| Crystal | Space group | Functional | Estimated band gap [eV] |
|---|---|---|---|
| monoclinic CrNi<sub>3</sub>As<sub>2</sub>Rh<sub>3</sub>O<sub>14</sub> | P2<sub>1</sub>/c | ML-HSE | 2.15 |
| monoclinic Y<sub>9</sub>Al<sub>6</sub>Tl<sub>5</sub>F<sub>50</sub> | Pc | ML-HSE | 6.68 |
| orthorhombic Ni<sub>3</sub>Fe<sub>2</sub>Ge<sub>2</sub>N<sub>3</sub> | C222 | ML-HSE | 0.00 |
| monoclinic Cs<sub>2</sub>RbRh(CN)<sub>6</sub> | P2<sub>1</sub>/c | ML-HSE | 7.07 |
| orthorhombic Ba<sub>2</sub>Ta<sub>2</sub>Sb<sub>2</sub>PbO<sub>13</sub> | Cmc2<sub>1</sub> | ML-HSE | 3.94 |
| MgBiF5 | C2/c | ML-HSE | 6.18 |
| La4AcN5 | R3m | ML-HSE | 1.10 |
| GaFe3Ni9Pt2 | P6/mmm | ML-HSE | 0.00 |
| triclinic Rb<sub>2</sub>HgP<sub>3</sub>HF<sub>15</sub> | P1 | ML-HSE | 4.52 |
| monoclinic Ba<sub>5</sub>Ru<sub>2</sub>N<sub>6</sub> | C2/c | ML-HSE | 0.15 |
| tetragonal K<sub>4</sub>Mn<sub>2</sub>SeCl<sub>10</sub> | I4/mmm | ML-HSE | 1.43 |
| C13H8ClI2VO | P-1 | ML-HSE | 2.42 |
| monoclinic HfSrSi3O9 | P21/c | ML-GW (G0W0 from r2SCAN) | 8.25 |
| triclinic Si<sub>18</sub>H<sub>11</sub>BrN<sub>2</sub>S | P-1 | ML-HSE | 2.15 |
| rhombohedral Ba<sub>16</sub>WGe<sub>16</sub>P<sub>15</sub> | R3 | ML-HSE | 0.66 |
| triclinic Hf<sub>3</sub>Cu<sub>4</sub>Zn<sub>2</sub> | P1 | ML-HSE | 0.00 |